Surrogate-model predictions

estimated r2SCAN+rVV10 predicts that ZrH2(101) deposited on Pb(100) has a work of separation W_sep of 1.25 J/m².
estimated r2SCAN+rVV10 predicts that RbTmS2(0001) deposited on Y2Si2O7(110) has a work of separation W_sep of 0.26 J/m².
estimated r2SCAN+rVV10 predicts that PbCl2(001) deposited on MgF2(100) has a work of separation W_sep of 0.31 J/m².
estimated r2SCAN+rVV10 gives Pm-3m PrHg(110) on I-4 Ni3P(110) a work of separation W_sep of 2.5 J/m².
estimated r2SCAN+rVV10 predicts that MgB2(10-11) deposited on SnTe(111) (remark: this method failed a lab check: work of separation) has a work of separation W_sep of 0.91 J/m².
estimated r2SCAN+rVV10 predicts that Pm-3n Nb3Te(110) on P63/mmc Nb2AlC(0001) has a work of separation W_sep of 4.5 J/m².
estimated r2SCAN+rVV10 gives Ta3B2(111) deposited on rhombohedral MoS2(0001) (remark: this method failed a lab check: work of separation) a work of separation W_sep of 1.36 J/m².
estimated r2SCAN+rVV10 predicts that Nb3Si2(100) deposited on PtCoO2(11-20) has a work of separation W_sep of 3.95 J/m².
estimated r2SCAN+rVV10 gives Pd(111) deposited on Pt6Si5(001) a work of separation W_sep of 4.25 J/m².
estimated r2SCAN+rVV10 gives P-421c Pd4Se(110) on Fm-3m ScAs(100) a work of separation W_sep of 2.37 J/m².
estimated r2SCAN+rVV10 predicts that P-6m2 WC(10-11) on R-3m RbNdSe2(0001) (remark: this method failed a lab check: work of separation) has a work of separation W_sep of 0.38 J/m².
estimated r2SCAN+rVV10 predicts that I4/m Ti5Te4(110) on Im-3m Ra(110) has a work of separation W_sep of 0.79 J/m².
estimated r2SCAN+rVV10 predicts that hexagonal Co(10-10) deposited on hexagonal Si3N4(10-10) (remark: this method failed a lab check: work of separation) has a work of separation W_sep of 2.82 J/m².
estimated r2SCAN+rVV10 gives a Pb(001) coating on scheelite-type PbWO4(101) (remark: this method failed a lab check: a work of adhesion's change between two substrates) a work of separation W_sep of 0.4 J/m².
estimated r2SCAN+rVV10 gives ScRh3(111) deposited on LaTe(100) a work of separation W_sep of 2.39 J/m².
estimated r2SCAN+rVV10 predicts that LaGa2(10-11) deposited on LaAsTe(001) (remark: this method failed a lab check: work of separation) has a work of separation W_sep of 1.18 J/m².
estimated r2SCAN+rVV10 predicts that Fm-3m Co2MnSi(111) on P63/mmc Ti3Al(0001) has a work of separation W_sep of 4.65 J/m².
estimated r2SCAN+rVV10 gives NiB(010) deposited on CoSi2(110) a work of separation W_sep of 3.3 J/m².
estimated r2SCAN+rVV10 gives a NiAl(110) coating on Ti-ended 211 MAX-type Ti2AlN(0001) (remark: this method has passed no lab check, and failed one on pairs that react) a work of separation W_sep of 4.55 J/m².
estimated r2SCAN+rVV10 gives Fm-3m Pb(111) on Fd-3m LaNi2(111) a work of separation W_sep of 2.04 J/m².
estimated r2SCAN+rVV10 predicts that Cu2CdSnTe4(001) deposited on CuBr(100) has a work of separation W_sep of 0.37 J/m².
estimated r2SCAN+rVV10 gives Cr(100) deposited on SnTe(100) (remark: this method failed a lab check: work of separation) a work of separation W_sep of 1.68 J/m².
estimated r2SCAN+rVV10 predicts that Ti5Se4(110) deposited on AlAs(110) (remark: this method failed a lab check: work of separation) has a work of separation W_sep of 0.56 J/m².
estimated r2SCAN+rVV10 predicts that W2C(111) deposited on Lu(0001) has a work of separation W_sep of 4.09 J/m².